La3Ir on amorphous HfSiO4; ML-r²SCAN (remark: a learned potential made the glass); unrelaxed interfacial separation energy per unit area 2.4 J/m²
crystalline W3Ta on amorphous ZrO2; ML-r²SCAN (remark: a learned potential made the glass); unrelaxed interfacial separation energy per unit area 3.5 J/m²
crystalline Fe3Bi on amorphous HfSiO4 with 7 O/nm² between them; ML-r²SCAN (remark: a learned potential made the glass); unrelaxed interfacial separation energy per unit area 1.3 J/m²
Ru3Pb on amorphous HfO2; ML-r²SCAN (remark: a learned potential made the glass); unrelaxed interfacial separation energy per unit area 0.4 J/m²
Zn₃Tl gate electrode on a-Al₂O₃; ML-r²SCAN (remark: a learned potential made the glass); unrelaxed interfacial separation energy per unit area 0.5 J/m²
SbSi₃ gate electrode on a-ZrO₂, with 7 O/nm² at the interface; ML-r²SCAN (remark: a learned potential made the glass); unrelaxed interfacial separation energy per unit area 2.8 J/m²
crystalline NbTc gate electrode on a-Al₂O₃; ML-r²SCAN (remark: a learned potential made the glass); unrelaxed interfacial separation energy per unit area 2.6 J/m²
Mn₃Pt gate electrode on a-Al₂O₃, with 2 O/nm² at the interface; ML-r²SCAN (remark: a learned potential made the glass); unrelaxed interfacial separation energy per unit area 2.0 J/m²
Ir₃V gate electrode on a-HfO₂; ML-r²SCAN (remark: a learned potential made the glass); unrelaxed interfacial separation energy per unit area 2.4 J/m²
crystalline Ir3W on amorphous HfO2; ML-r²SCAN (remark: a learned potential made the glass); unrelaxed interfacial separation energy per unit area 2.3 J/m²
Zr₃Mg gate electrode on a-HfSiO₄; ML-r²SCAN (remark: a learned potential made the glass); unrelaxed interfacial separation energy per unit area 1.9 J/m²
Sc₃Pt gate electrode on a-Al₂O₃; ML-r²SCAN (remark: a learned potential made the glass); unrelaxed interfacial separation energy per unit area 3.7 J/m²
Mo₃Ir gate electrode on a-HfO₂, with 2 O/nm² at the interface; ML-r²SCAN (remark: a learned potential made the glass); unrelaxed interfacial separation energy per unit area 3.1 J/m²
crystalline W₃Cr gate electrode on a-ZrO₂, with 2 O/nm² at the interface; ML-r²SCAN (remark: a learned potential made the glass); unrelaxed interfacial separation energy per unit area 3.2 J/m²
TaCa on amorphous HfSiO4; ML-r²SCAN (remark: a learned potential made the glass); unrelaxed interfacial separation energy per unit area 2.5 J/m²
crystalline NbMoN₂ gate electrode on a-SiO₂; ML-r²SCAN (remark: a learned potential made the glass); unrelaxed interfacial separation energy per unit area 1.0 J/m²
largely disordered AlIr gate electrode on a-ZrO₂; ML-r²SCAN (remark: a learned potential made the glass); unrelaxed interfacial separation energy per unit area 3.3 J/m²
crystalline V₃NbN₄ gate electrode on a-SiO₂; ML-r²SCAN (remark: a learned potential made the glass); unrelaxed interfacial separation energy per unit area 0.7 J/m²
crystalline Co₃Ru gate electrode on a-HfO₂; ML-r²SCAN (remark: a learned potential made the glass); unrelaxed interfacial separation energy per unit area 1.7 J/m²
BeTa gate electrode on a-SiO₂; ML-r²SCAN (remark: a learned potential made the glass); unrelaxed interfacial separation energy per unit area 2.3 J/m²
crystalline W₃Ir gate electrode on a-SiO₂; ML-r²SCAN (remark: a learned potential made the glass); unrelaxed interfacial separation energy per unit area 1.7 J/m²
Cr₃Pt gate electrode on a-HfO₂; ML-r²SCAN (remark: a learned potential made the glass); unrelaxed interfacial separation energy per unit area 2.8 J/m²
crystalline W₃Lu gate electrode on a-ZrO₂, with 7 O/nm² at the interface; ML-r²SCAN (remark: a learned potential made the glass); unrelaxed interfacial separation energy per unit area 3.9 J/m²
HfTi gate electrode on a-HfO₂; ML-r²SCAN (remark: a learned potential made the glass); unrelaxed interfacial separation energy per unit area 4.1 J/m²
crystalline W3IrC4 on amorphous HfO2; ML-r²SCAN (remark: a learned potential made the glass); unrelaxed interfacial separation energy per unit area 1.8 J/m²
crystalline Ta₃AlN₄ gate electrode on a-HfSiO₄, with 2 O/nm² at the interface; ML-r²SCAN (remark: a learned potential made the glass); unrelaxed interfacial separation energy per unit area 1.8 J/m²
Pb₃Ni gate electrode on a-ZrO₂; ML-r²SCAN (remark: a learned potential made the glass); unrelaxed interfacial separation energy per unit area 0.2 J/m²
NiSi3 on amorphous ZrO2; ML-r²SCAN (remark: a learned potential made the glass); unrelaxed interfacial separation energy per unit area 1.9 J/m²
HfTl gate electrode on a-HfO₂; ML-r²SCAN (remark: a learned potential made the glass); unrelaxed interfacial separation energy per unit area 1.7 J/m²
largely disordered ScSr on amorphous ZrO2 with 7 O/nm² between them; ML-r²SCAN (remark: a learned potential made the glass); unrelaxed interfacial separation energy per unit area 3.8 J/m²
PtW gate electrode on a-HfSiO₄; ML-r²SCAN (remark: a learned potential made the glass); unrelaxed interfacial separation energy per unit area 1.1 J/m²
Pt₃Lu gate electrode on a-ZrO₂; ML-r²SCAN (remark: a learned potential made the glass); unrelaxed interfacial separation energy per unit area 2.4 J/m²